According to ML-r2SCAN+D3, amorphous As–Se (13 at.% As and 87 at.% Se) (remark: a learned potential made the glass) has an energy of formation of 0.06 eV per atom.
According to ML-r2SCAN+D3, amorphous Ge–Se–S (22 at.% Ge, 56 at.% Se and 22 at.% S) (remark: a learned potential made the glass) has an energy of formation of -0.12 eV per atom.
At the ML-r2SCAN level, amorphous SiScLaON (19.2 at.% Si, 10.8 at.% Sc, 10 at.% La, 41.5 at.% O and 18.6 at.% N) (remark: a learned potential made the glass) shows an energy of formation of -2.72 eV per atom.
According to ML-r2SCAN, amorphous Si36N26Y21Mg17 oxide (remark: a learned potential made the glass) has an energy of formation of -2.88 eV per atom.
According to ML-r2SCAN, amorphous silicon lanthanum scandium oxide (La/(Si+La+Sc) = 0.45, Sc/(Si+La+Sc) = 0.08) (remark: a learned potential made the glass) has an energy of formation of -3.39 eV per atom.
At the ML-r2SCAN level, amorphous SiAlLaON (18.7 at.% Si, 18 at.% Al, 1.5 at.% La, 51.9 at.% O and 9.9 at.% N) (remark: a learned potential made the glass) shows an energy of formation of -2.70 eV per atom.
At the ML-r2SCAN level, amorphous magnesium aluminum titanium oxide (Al/(Mg+Al+Ti) = 0.38, Ti/(Mg+Al+Ti) = 0.08) (remark: a learned potential made the glass) shows an energy of formation of -2.98 eV per atom.
At the ML-r2SCAN+D3 level, amorphous As–Te–Se (31 at.% As, 22 at.% Te and 47 at.% Se) (remark: a learned potential made the glass) shows an energy of formation of 0.03 eV per atom.